Approximate values: calculated results with some random noise added.

With the approximate r²SCAN functional, the upper bound on the migration barrier in the (1 0 0) plane for F migration by the vacancy mechanism in Ga2O3 (C2/m, β-phase, on O's site, paired with a vacancy of O, charge +3) (remark: The guest and the vacancy have formal charges of one sign, so they may repel, and be kept together only by the definition) works out to about 1.7 eV.
The predicted binding energy of the complex ((C$_{\mathrm{Al}}$–C$_{\mathrm{O}}$)$^{7+}$ from C$_{\mathrm{Al}}^{+}$ + C$_{\mathrm{O}}^{6+}$, positive = bound) for C on Al's site next to C on O's site in alpha-Al2O3 (R-3c) (remark: the host may rearrange around C_Al–C_O(+7); C_Al–C_O(+7) may not be converged; C_O(+6) may not be converged; a level of C_Al–C_O may be missing), using approximate PBE0, is about 0.81 eV.
Note that the approximate r²SCAN shift in band alignment of AlAs with respect to GaAs for interfacial As-site N in the AlAs/GaAs(001) heterostructure (1.56×10¹⁴ per cm²) is about 0.04 eV.
Question: For P63/mmc Ta2GaC(0001) on P-3m1 Pr2O2S(0001) (remark: this method failed a lab check: a barrier's change between two metals on one substrate; 4f levels left out), what is the Schottky barrier to the valence band in approximate r²SCAN+rVV10 with HSE06 band edges? Answer: 3.38 eV.
The table lists the approximate HSE binding energy of the complex ((Si$_{\mathrm{Ga}}$–Va$_{\mathrm{Ga}}$)$^{2-}$ from Si$_{\mathrm{Ga}}^{+}$ + Va$_{\mathrm{Ga}}^{3-}$, positive = bound) for a pair made of a vacant Ga site and a Si-on-Ga substitution in zinc-blende GaP (F-43m) (remark: Si_Ga–v_Ga can rearrange into a lower defect; v_Ga can rearrange into a lower defect) as about 1.05 eV.
Checked the approximate HSE06+SOC segregation energy E$_{seg}$ from the bulk for Ga for Si in plane 3 (site 1, with 4 Si as neighbours) at a contact of amorphous Ti0.50Si0.50 on Si, sample 11 and got -0.88 eV.
The approximate HSE shift in band alignment of In$_{0.25}$Ga$_{0.75}$N with respect to GaN for interstitial Cl at the In$_{0.25}$Ga$_{0.75}$N/GaN(0001) interface (2.85×10¹⁴ per cm²) is 1.0 eV.
This section concerns a pair made of a Si-on-Ga substitution and an In-on-Ga substitution in wurtzite GaN, whose binding energy of the complex ((In$_{\mathrm{Ga}}$–Si$_{\mathrm{Ga}}$)$^{+}$ from In$_{\mathrm{Ga}}^{0}$ + Si$_{\mathrm{Ga}}^{+}$, positive = bound) in approximate HSE is 0.1 eV.
For beryllium substituted for aluminum or gallium at the interface between AlAs and the GaAs(001) substrate (1.56×10¹⁴ per cm²), we find the approximate r²SCAN dopant energy at the interface relative to that in bulk GaAs to be 0.08 eV.
In this work, the charge-state transition level (5+/4+) referenced to the VBM for a pair made of a P-on-N substitution and a Cd-on-Ga substitution in alpha-GaN (remark: Cd_Ga–P_N(+5) can rearrange into a lower defect; Cd_Ga–P_N(+5) may not be converged; Cd_Ga–P_N(+4) can rearrange into a lower defect; Cd_Ga–P_N(+4) may not be converged; Cd_Ga–P_N can rearrange into a lower defect) at the approximate r²SCAN level is -0.20 eV.
For monolayer PdS2 on In(101), the unrelaxed separation energy per unit area at the approximate r²SCAN+rVV10 level of theory is 0.64 J/m2.
Here the binding energy of the complex ((Cl$_{\mathrm{S}}$–Va$_{\mathrm{Mo}}$)$^{2-}$ from Cl$_{\mathrm{S}}^{0}$ + Va$_{\mathrm{Mo}}^{2-}$, positive = bound) for a pair made of a vacant Mo site and a Cl-on-S substitution in 2H-MoS$_{2}$ (P6$_{3}$/mmc) is given by approximate r²SCAN as 2.20 eV.
The binding energy of the complex (neutral pair from neutral constituents, positive = bound) that approximate HSE assigns to a pair made of a F interstitial and a Sn-on-In substitution in ZnGaInO$_{4}$ (P2/m, an ordered alloy) (remark: Sn_In–F_i(0) is lower with its parts further apart; Sn_In–F_i can rearrange into a lower defect; F_i can rearrange into a lower defect) is 2.6 eV.
In approximate r²SCAN+rVV10 with HSE06 band edges, the ΔE$_{c}$ (Si relative to La$_{2}$O$_{2}$Se) associated with Fd-3m Si(100) on P-3m1 La2O2Se(01-11) is about -0.39 eV.
Entry for Va$_{\mathrm{O}}$-mediated F$_{\mathrm{O}}$ diffusion in rutile GeO$_{2}$ (charge state +3) (remark: The guest and the vacancy have formal charges of one sign, so they may repel, and be kept together only by the definition): approximate r²SCAN energy of the highest saddle point for an impurity jump = about 1.35 eV.
